Output of a DFT surrogate (not simulated directly).

With ML-r²SCAN+rVV10, we obtain for the orthorhombic ScGaO3 (010) surface (No. 33) an ionization potential of 7.08 eV.